The numbers that follow are not calculations or measurements: all are machine-learned estimates of what the specified method would give. Some random noise has been added.

Result for the Y3Si5/Ge(110) heterointerface hosting interstitial Cl (remark: an idealized interface), estimated r2SCAN level, dopant segregation energy (best interface site relative to the semiconductor interior, negative if the interface is preferred): -4.77 eV.
In this work, the relaxed film-substrate work of separation for a layer of CuZn(110) on a substrate of WSi2(001) (molybdenum disilicide structure) with a sheet density of 6.5e14 N atoms per cm² sandwiched between them (remark: not checked against measurements) at the estimated r2SCAN level is 2.00 J/m².
The neutral-pair binding energy obtained with estimated HSE06 for a substitutional Cl atom as a nearest neighbour of the O_i defect in silicon is 2.1 eV.
System: an interface between La3Se4 (relaxed from COD 1537932) and Ge(001) containing Sb occupying one Ge site (remark: an idealized interface); functional: estimated r2SCAN; segregation energy: -1.4 eV.
Using estimated r2SCAN+rVV10, we find that the work of adhesion (energy per area to part the interface into relaxed surfaces, leaving the impurity where the energy is lower) for a layer of Pb(001) on a substrate of Ti-ended Ti2AlC(0001) (211 MAX structure) with C at an areal density of 6.2 nm^-2 sandwiched between them (remark: this method has passed no lab check, and failed one on pairs that react) is 1.9 J/m2.
